Values estimated by a neural network for materials that may not exist (not calculations).

We ran ML-r2SCAN meta-GGA on TiGe2F9 in P4/mbm and found that its mean electron effective mass is 10.0 m_e.